ML estimates for materials that may not exist (not simulated directly):

Calculations on Sr<sub>4</sub>Mg<sub>2</sub>GaSi<sub>5</sub> [P-6m2] with ML-r2SCAN yield an ε″ (interband, 2 eV) of 9.6. Calculations on LaCuMnSe3 [P21/m] with ML-r2SCAN+rVV10 and r2SCAN yield an e⁻ polaron binding energy of 33 meV. Calculations on Cs2K2SeO5 [P42/mnm] (at 300 K) with ML-r2SCAN yield a lattice thermal conductivity along the c axis of 0.77 W/(m·K). With ML-r2SCAN, we obtain for Mg<sub>4</sub>ZrAl<sub>20</sub>Co<sub>3</sub> [P3m1] an elastic modulus (E) of 141 GPa. With ML-r2SCAN, we obtain for Y<sub>3</sub>Ag<sub>6</sub>As<sub>6</sub>Pd<sub>4</sub>Au<sub>2</sub> [P3m1] an ε″ (interband, 5 eV) of 7.41. With ML-r2SCAN, we obtain for ZrAl<sub>6</sub>Ga<sub>2</sub> [P4/mmm] a Poisson coefficient of 0.335. Calculations on Sc<sub>3</sub>Cu<sub>2</sub>Al [P4/mmm] with ML-r2SCAN yield an elastic stiffness constant C<sub>44</sub> of 66.9 GPa. Calculations on MnMo<sub>6</sub>Po<sub>6</sub> [C2/m] with ML-r2SCAN+rVV10 yield an elastic stiffness constant C<sub>11</sub> of 51 GPa.